Calculated results with some random noise added

1. 2H-molybdenum disulfide (space group #194), v_S-P_S complex: approximate HSE06 (remark: P_S–v_S(-2) has its parts in two layers; P_S–v_S(-3) has its parts in two layers) (−2/−3) triple acceptor level above the valence band 0.65 eV